- intermetallic SrIn2Pd2 [I4/mmm]: ML-DFT (r2SCAN) unscreened Drude ħω_p 5.44 eV
- U2Re2C3 (uranium rhenium carbide) [C2/m]: ML-DFT (r2SCAN) unscreened Drude ħω_p 1.96 eV
- SrIr2Sb2 (strontium iridium antimonide) [P4/nmm]: ML-DFT (r2SCAN) unscreened Drude ħω_p 3.83 eV
- SrHf6AlIn4Co3 [Cm]: ML-DFT (r2SCAN) unscreened Drude ħω_p 2.12 eV
- intermetallic ScIr4Al8 [I4/mmm]: ML-DFT (r2SCAN) unscreened Drude ħω_p 3.96 eV
- Zr2V3C4 [P63/mmc]: ML-DFT (r2SCAN) unscreened Drude ħω_p 2.69 eV
- Nb2Pd9Te (niobium palladium telluride) [P4/mmm]: ML-DFT (r2SCAN) unscreened Drude ħω_p 2.57 eV
- CaMn2Zn9In2Pd [Pnma]: ML-DFT (r2SCAN) unscreened Drude ħω_p 3.18 eV